Estimated by a model fitted to DFT

Task: estimate the estimated r2SCAN+rVV10 result for Pmmn Cu3Ge(001) on P4/nmm ZrSiSe(001).
Answer: work of interfacial separation 0.75 J/m2

Q: What does estimated r2SCAN+rVV10 give for Pm-3m CoAl(111) on P63/mmc Ti3SiC2(0001)?
A: The work of interfacial separation is 5.05 J/m2.

Task: estimate the estimated r2SCAN+rVV10 result for K2Te (110) (Fm-3m) on WSe2 (0001) (P6_3/mmc).
Answer: work of interfacial separation 0.28 J/m2

Q: What does estimated r2SCAN+rVV10 give for TaTe4 (110) (P4/mcc) on W2C (101) (Pbcn)?
A: The work of interfacial separation is 2.32 J/m2.

Q: What does estimated r2SCAN+rVV10 give for the Ni2Si (100)/Na (110) interface (remark: this method has passed no lab check, and failed one on pairs that react)?
A: The work of separation (WoS) is 1.57 J/m2.

Q: What does estimated r2SCAN+rVV10 give for ZnCN2 (100) (I-42d) on Bi2GeO5 (110) (Cmc2_1)?
A: The work of interfacial separation is 1.14 J/m2.

Task: estimate the estimated r2SCAN+rVV10 result for NbRu (101) (P4/mmm) on Ta3B2 (110) (P4/mbm).
Answer: work of interfacial separation 5.98 J/m2

Q: What does estimated r2SCAN+rVV10 give for the NbSi2 (0001)/Al (111) interface (remark: this method has passed no lab check, and failed one on pairs that react)?
A: The work of separation (WoS) is 2.71 J/m2.

Q: What does estimated r2SCAN+rVV10 give for TaN (10-11) (P-6m2) on BiTi8O7 (010) (Cmmm)?
A: The work of interfacial separation is 3.31 J/m2.

Q: What does estimated r2SCAN+rVV10 give for CoGe (100) (C2/m) on Al (111) (Fm-3m)?
A: The work of interfacial separation is 2.75 J/m2.

Q: What does estimated r2SCAN+rVV10 give for Pm-3m HfIr3(111) on P4/mmm MnGa(001)?
A: The work of interfacial separation is 4.7 J/m2.

Q: What does estimated r2SCAN+rVV10 give for Nb3B2 (100) (P4/mbm) on TbPO4 (100) (I4_1/amd) (remark: this method failed a lab check: work of separation)?
A: The work of interfacial separation is 1.84 J/m2.

Q: What does estimated r2SCAN+rVV10 give for Pnma TiSi(001) on I4/mcm CuAl2(110)?
A: The work of interfacial separation is 2.35 J/m2.

Q: What does estimated r2SCAN+rVV10 give for Ta5Ge3 (110) (I4/mcm) on BaAg5 (0001) (P6/mmm)?
A: The work of interfacial separation is 2.51 J/m2.

Task: estimate the estimated r2SCAN+rVV10 result for Pd4Se (001) (P-42_1c) on W (100) (Pm-3n).
Answer: work of interfacial separation 5.34 J/m2

Task: estimate the estimated r2SCAN+rVV10 result for P63/mmc Be(0001) on P41212 TeO2(110) (remark: this method failed a lab check: work of separation).
Answer: work of interfacial separation 1.54 J/m2